Rough figures, taken from calculations and perturbed at random

approximate HSE06 hybrid DFT gives a complex of a carbon atom occupying an oxygen lattice site and a calcium atom occupying an aluminum lattice site in sapphire (Al2O3) an association energy (neutral pair from neutral constituents, positive means attraction) of 3.04 eV.

approximate HSE06 hybrid DFT gives a complex of an arsenic monovacancy and a gallium monovacancy in GaAs a (+/0) thermodynamic transition level below the conduction band edge of 1.5 eV.

approximate r2SCAN meta-GGA gives Si migration by the interstitial mechanism in YOF in R-3m (rhombohedral, charge 0) (remark: In r2SCAN a form with the displaced host atom further from the guest, or the host further rearranged, lies up to 0.4 eV below the lowest compact form; In r2SCAN the search met a form with two or more host atoms on other elements' sites, 1.7 eV under the path's top) a (0 0 1) in-plane migration barrier of 0.71 eV.

approximate HSE06 hybrid DFT predicts that P on Se's site next to a vacancy of Se in 2H-WSe2 in P63/mmc (remark: P_Se–v_Se(-2) has its parts in two layers) has a (-/2-) thermodynamic transition level above the valence band edge of 1.35 eV.

approximate HSE06 hybrid DFT predicts that a complex of a strontium atom occupying a hafnium lattice site and an oxygen monovacancy in ordered Hf0.5Zr0.5O2 in #7 (ordered alloy structure) has a (2-/4-) thermodynamic transition level below the conduction band edge of 0.01 eV.

approximate HSE06 hybrid DFT gives a complex of an aluminum atom occupying a silicon lattice site and an oxygen monovacancy in zircon (ZrSiO4) an association energy (Al_Si[-] + V_O[-] → (Al_Si–V_O)[2-], positive means attraction) of -0.43 eV.

approximate HSE06 hybrid DFT gives Mg on Si's site next to Mg on Si's site in alpha-quartz SiO2 in P3221 (remark: Mg_Si–Mg_Si can rearrange into a lower defect; the host may rearrange around Mg_Si(0)) an association energy (neutral pair from neutral constituents, positive means attraction) of 3.99 eV.

approximate HSE06 hybrid DFT predicts that a complex of a manganese atom occupying a gallium lattice site and a phosphorus atom occupying a nitrogen lattice site in GaN has an association energy (Mn_Ga[-] + P_N[0] → (Mn_Ga–P_N)[-], positive means attraction) of 0.02 eV.

approximate HSE06 hybrid DFT predicts that a complex of a molybdenum atom occupying an indium lattice site and a silicon atom occupying an indium lattice site in bixbyite In2O3 in #206 has a (4+/3+) thermodynamic transition level below the conduction band edge of 1.43 eV.

approximate HSE06 hybrid DFT gives Ba on Hf's site next to N on O's site in monoclinic HfO2 in P21/c an association energy (Ba_Hf[2-] + N_O[+] → (Ba_Hf–N_O)[-], positive means attraction) of 2.05 eV.

approximate HSE06 hybrid DFT predicts that a complex of an aluminum atom occupying a zinc lattice site and a tin atom occupying a zinc lattice site in ZnO has an association energy (E_F = E_v + E_g/2, positive means attraction) of -0.43 eV.

approximate HSE06 hybrid DFT predicts that a complex of a boron atom occupying a magnesium lattice site and an interstitial hydrogen atom in MgO has an association energy (neutral pair from neutral constituents, positive means attraction) of 5.74 eV.

approximate HSE06 hybrid DFT gives a complex of a zirconium atom occupying an aluminum lattice site and an interstitial hydrogen atom in AlN (remark: at or just beyond a band edge in HSE06) a (-/2-) thermodynamic transition level above the valence band edge of 6.24 eV.

approximate HSE06 hybrid DFT predicts that a complex of a scandium atom occupying a zirconium lattice site and a tantalum atom occupying a zirconium lattice site in monoclinic ZrO2 has an association energy (Sc_Zr[0] + Ta_Zr[+] → (Sc_Zr–Ta_Zr)[+], positive means attraction) of 0.23 eV.

approximate HSE06 hybrid DFT predicts that Si on C's site next to Ti on Si's site in 4H-SiC in P63mc has a (0/-) thermodynamic transition level above the valence band edge of 2.86 eV.

approximate HSE06 hybrid DFT predicts that a complex of a beryllium substitutional and an interstitial hydrogen atom in cubic diamond (C) has an association energy (p-type limit, E_F = E_v, positive means attraction) of 2.76 eV.